Estimated by a model fitted to DFT

ML-estimated HSE predicts that the (La_C–Ga_Si) defect complex in 4H-carborundum has a binding energy for Fermi level at the valence band maximum (positive = bound) of 1.83 eV. ML-estimated HSE gives the (Fᵢ–Y_Hf) defect complex in ordered Hf₀.₅Zr₀.₅O₂ (Pc, monoclinic) (an ordered alloy) a binding energy for Fermi level at the host's own trapped hole's level (positive = bound) of 0.91 eV. estimated HSE gives the (V_In–Fe_In) defect complex in ZB indium(III) phosphide a binding energy for Fe_In⁻¹ + V_In⁻² -> (Fe_In–V_In)⁻³ (positive = bound) of -0.21 eV. ML-HSE gives the (Mnᵢ–C_Ga) defect complex in β-gallia (C2/m, monoclinic) a binding energy for neutral pair from neutral constituents (positive = bound) of 1.5 eV. ML-predicted HSE gives the (Mnᵢ–C_Si) defect complex in diamond cubic elemental silicon (Fd3̄m, cubic) a binding energy for neutral pair from neutral constituents (positive = bound) of 0.19 eV. ML-predicted HSE gives the (Fᵢ–W_Sr) defect complex in antiferrodistortive strontium titanium oxide a binding energy for Fermi level in the middle of the gap (positive = bound) of 0.45 eV. ML-HSE predicts that the (Oᵢ–N_S) defect complex in molybdenite (molybdenum(IV) sulfide) (P6₃/mmc, hexagonal) has a binding energy for N_S⁰ + Oᵢ⁰ -> (N_S–Oᵢ)⁰ (positive = bound) of 0.55 eV. surrogate HSE predicts that the (Oᵢ–Sc_Zr) defect complex in monoclinic zirconium oxide (P2₁/c, monoclinic) has a binding energy for Sc_Zr⁻¹ + Oᵢ⁻² -> (Sc_Zr–Oᵢ)⁻³ (positive = bound) of -0.22 eV. ML-predicted HSE predicts that the (Ni_La–As_La) defect complex in rhombohedral perovskite lanthanum aluminum oxide has a binding energy for As_La⁺² + Ni_La⁺¹ -> (As_La–Ni_La)⁺³ (positive = bound) of 0.46 eV. surrogate HSE predicts that the (Ta_Ca–P_F) defect complex in α-calcium difluoride has a binding energy for P_F⁻¹ + Ta_Ca⁺¹ -> (P_F–Ta_Ca)⁰ (positive = bound) of 2.83 eV. ML-estimated HSE predicts that Sn on C's site next to interstitial Cr in C (Fd-3m) has a binding energy for neutral pair from neutral constituents (positive = bound) of 1.32 eV. ML-estimated HSE gives the (Sb_Al–Ge_Al) defect complex in sapphire (aluminium oxide) a binding energy for Ge_Al⁺¹ + Sb_Al⁰ -> (Ge_Al–Sb_Al)⁺¹ (positive = bound) of 0.25 eV. estimated HSE gives the (C_La–B_La) defect complex in A-lanthanum(III) oxide a binding energy for B_La⁰ + C_La⁻³ -> (B_La–C_La)⁻³ (positive = bound) of 0.95 eV. ML-HSE gives the (Feᵢ–Crᵢ) defect complex in hafnium dioxide (HfO₂) (Pca2₁, orthorhombic) a binding energy for Crᵢ⁺² + Feᵢ⁺¹ -> (Crᵢ–Feᵢ)⁺³ (positive = bound) of -0.09 eV. ML-estimated HSE gives the (Cuᵢ–V_Si) defect complex in zinc-blende Si₀.₅Ge₀.₅ (an ordered alloy) a binding energy for neutral pair from neutral constituents (positive = bound) of 2.03 eV. ML-HSE predicts that a complex of vanadium in an interstitial position and the O self-interstitial in alpha-quartz silicon dioxide has a binding energy for Oᵢ⁻² + vanadiumᵢ⁺¹ -> (Oᵢ–vanadiumᵢ)⁻¹ (positive = bound) of 3.39 eV.